Q: What does ML-r²SCAN give for rhombohedral BaAl3In3 (#166)?
A: The longitudinal sound speed is 3.83 km/s.

Task: estimate the ML-r²SCAN+rVV10 result for Rb2S (R3).
Answer: hole density of states mass 11.3 m_e

Task: estimate the ML-r²SCAN result for hexagonal YLa4B (#191).
Answer: least unscreened plasma energy over polarisations 2.29 eV

Q: What does ML-r²SCAN give for orthorhombic Rh3Si (#51)?
A: The states at Fermi level is 0.76 per eV per atom.

Task: estimate the ML-r²SCAN+U result for monoclinic MgBaO(SeO4) (#9).
Answer: vibrational free energy (50 K) 67.1 meV/atom

Task: estimate the ML-r²SCAN shifted to the HSE06 gap result for tetragonal TaGaO4 (#141).
Answer: refractive index at 589 nm (across c) 2.09

Q: What does ML-r²SCAN+rVV10 give for monoclinic RbCsCrS4 (#11)?
A: The magnetisation is 0.015 T.

Q: What does ML-r²SCAN+rVV10 give for tetragonal Sn3Se2 (#139)?
A: The interband ε2 (1.5 eV) is 32.7.